Calculated results with some random noise added

approximate HSE06 gives a missing N atom in 2H-AlN a ε(+1/0) referenced to the valence band edge of 4.54 eV.